Estimated by a model fitted to DFT

| formula | theory | remark | work of separation W$_{sep}$ [J/m2] |
|---|---|---|---|
| P6$_3$/mcm Hf$_5$Ge$_3$ (10$\bar{1}$0) on P4/mmm CoPt (100) | ML-estimated r2SCAN+rVV10 | - | 4.74 |
| Fm$\bar{3}$m ThN (110) on I4$_1$/amd WB (001) | ML-estimated r2SCAN+rVV10 | - | 2.6 |
| Rh (001) on top of orthorhombic perovskite-type CaZrO$_3$ (001) | ML-estimated r2SCAN+rVV10 | this method failed a lab check: a work of adhesion's change between two substrates | 1.69 |
| Fm-3m HfN(100) on Pm-3m TiRe(110) | ML-estimated r2SCAN+rVV10 | - | 3.7 |
| I$\bar{4}$2d CuInTe$_2$ (001) on F$\bar{4}$3m LiAlSi (100) | ML-estimated r2SCAN+rVV10 | - | 2.03 |
| Pm$\bar{3}$m YMg (111) on P6$_3$/mmc V$_2$AlC (0001) | ML-estimated r2SCAN+rVV10 | - | 2.71 |
| Fm-3m ScS(100) on Pmmn Ag3Sn(100) | ML-estimated r2SCAN+rVV10 | - | 1.01 |
| Im$\bar{3}$m Nb (100) on Pm$\bar{3}$n V$_3$Ge (100) | ML-estimated r2SCAN+rVV10 | - | 4.61 |
| P-6m2 NbN(10-10) on P63/mmc Mo2GaC(10-12) | ML-estimated r2SCAN+rVV10 | - | 2.67 |
| P$\bar{6}$m2 WN (10$\bar{1}$2) on F$\bar{4}$3m GaP (110) | ML-estimated r2SCAN+rVV10 | this method failed a lab check: work of separation | 2.51 |
| Cmcm LaRh(010) on R-3m KLuS2(10-14) | ML-estimated r2SCAN+rVV10 | this method failed a lab check: work of separation | 1.1 |
| P4/nmm Ta$_2$Se (001) on P$\bar{3}$1m Ta$_2$N (10$\bar{1}$0) | ML-estimated r2SCAN+rVV10 | - | 1.5 |
| Fd$\bar{3}$m Co$_3$O$_4$ (110) on F$\bar{4}$3m SiGe (110) | ML-estimated r2SCAN+rVV10 | - | 2.74 |
| P$\bar{3}$m1 Ta$_2$C (0001) on Fm$\bar{3}$m Li$_2$S (111) | ML-estimated r2SCAN+rVV10 | this method failed a lab check: work of separation | 1.04 |
| Fm-3m CoSi2(110) on P4/mbm Hf3Si2(100) | ML-estimated r2SCAN+rVV10 | - | 3.75 |
| P6$_3$/mmc YSF (10$\bar{1}$0) on P4mm BaTiO$_3$ (100) | ML-estimated r2SCAN+rVV10 | - | 0.53 |
| P63/mmc Co(0001) on Fd-3m ZrMo2(111) | ML-estimated r2SCAN+rVV10 | - | 4.76 |
| Fm$\bar{3}$m HfB$_{12}$ (100) on Fm$\bar{3}$m MgSe (100) | ML-estimated r2SCAN+rVV10 | this method failed a lab check: work of separation | 0.96 |
| P4$_2$/mnm MgF$_2$ (110) on F$\bar{4}$3m AlP (110) | ML-estimated r2SCAN+rVV10 | - | 1.14 |
| P63/mmc Nd(0001) on Fm-3m BaS(100) | ML-estimated r2SCAN+rVV10 | this method failed a lab check: work of separation | 0.81 |
| Im$\bar{3}$m Fe (110) on Pmn2$_1$ WTe$_2$ (001) | ML-estimated r2SCAN+rVV10 | - | 1.54 |
| P6$_3$/mmc Hf (10$\bar{1}$1) on P4$_2$/mnm CoGa$_3$ (100) | ML-estimated r2SCAN+rVV10 | - | 3.53 |
| RbBr(100) (Fm-3m)/K2PtCl4(001) (P4/mmm) stack | ML-estimated r2SCAN+rVV10 | - | 0.21 |
| Cmcm YSi(001) on Pnma LaScO3(100) | ML-estimated r2SCAN+rVV10 | this method failed a lab check: work of separation | 1.41 |
| C2/m Pt$_3$Si (10$\bar{1}$) on Fm$\bar{3}$m CaS (100) | ML-estimated r2SCAN+rVV10 | this method failed a lab check: work of separation | 1.36 |
| Cmc2$_1$ Zn$_2$PN$_3$ (100) on P2$_1$/m TiS$_3$ (101) | ML-estimated r2SCAN+rVV10 | - | 0.41 |
| I4/mcm CuAl$_2$ (101) on I4/mcm SrS$_2$ (100) | ML-estimated r2SCAN+rVV10 | this method failed a lab check: work of separation | 1.79 |
| P6$_3$/mmc PdTe (10$\bar{1}$0) on Im$\bar{3}$m Na (100) | ML-estimated r2SCAN+rVV10 | - | 1.38 |
| Fm$\bar{3}$m Rh (110) on Fm$\bar{3}$m Ni (100) | ML-estimated r2SCAN+rVV10 | - | 4.24 |
| Pa-3 MgSe2(110) on Imma Zn2SnO4(100) [spinel (110)] | ML-estimated r2SCAN+rVV10 | - | 1.43 |
| P2$_1$/m Nb$_2$Se$_3$ (10$\bar{1}$) on R$\bar{3}$m BaNiF$_6$ (10$\bar{1}$0) | ML-estimated r2SCAN+rVV10 | this method failed a lab check: work of separation | 0.65 |
| Cmcm TaB(010) on I4/mmm WSi2(101) | ML-estimated r2SCAN+rVV10 | - | 4.57 |